# Values estimated by a neural network for real and hypothetical materials (not calculations)

Q: What does ML-r²SCAN with HSE06 band edges give for a lanthanum atom occupying a barium lattice site in Ba3P2O8 in R-3m (under the most favorable growth conditions for the defect) (remark: further charges may be stable)?
A: The midgap formation energy is -0.14 eV.

Task: estimate the ML-r²SCAN+U result for CrCuSbO6 in P4_2nm (at T = 300 K).
Answer: lattice thermal conductivity κ_pure of isotopically pure material 14.7 W/m-K